Estimates, from a fitted model

Columns: ML-estimated volume per atom [Å³]; ML-estimated volume modulus [GPa]
CuTe₂Y₆ = 27.2 59
AlBaCoF₂O₃ = 12.87 84
Ba₁.₈Eu₀.₂MnSe₃ = 29.9 42.3
AsSe₅Tl₅ = 28.9 19.9
KAg5O3 = 17.91 55
Pr₄Sb₂Se₃ = 29.2 62
CaH₄C₂SN₂ = 12.17 27.0
LiGaSnO4 = 10.86 131
CrH₂₀C₂₉S₂N = 10.90 12.0
H24K6MnMo6Na2O36 = 12.28 26.5
Ge₂Mo₈Te₃ = 18.06 112
F₁₅Mn₆O₁₂Sb₈Sc = 15.28 60
Mg3MoN4 = 12.77 116
Al₂NdOs₂ = 17.96 144
C₂CuF₃N = 13.53 13.7
HoKO₂ = 15.94 86